Neural-network predictions for possibly hypothetical materials.

ZnCuAgSiTe4 (space group I-4) / ML-r2SCAN+rVV10, quasi-harmonic to first order / mean linear thermal expansion coefficient at 300 K from r2SCAN: 8.6 ppm/K
Au2ZnSn2 (space group P21/m) / ML-r2SCAN, quasi-harmonic to first order / mean linear thermal expansion coefficient at 300 K from r2SCAN: 18.7 ppm/K